Surrogate-model predictions

- wurtzite AlN, Fe on Al's site next to interstitial Na: ML-predicted HSE06 pair binding energy at total charge -1 1.09 eV
- Si-I, Sb on Si's site next to Se on Si's site: surrogate HSE06 association energy for Sb_Si(+1) + Se_Si(0) + e⁻ → Sb_Si–Se_Si(0) 0.78 eV